Estimates, from a fitted model

ML-estimated room-temperature thermal conductivity [W/mK]:
VAgRb2O4 = 0.85
Sr5Ni2Ru3O13 = 1.91
ZnEu2Se3 = 1.27
In2FeSe1.61S2.39 (Fd-3m) = 1.78
Pd0.61Rh0.39 = 81
TiCoAs = 10.1
Cd7SiP4I6 = 0.83
Ba2I5Cl = 0.58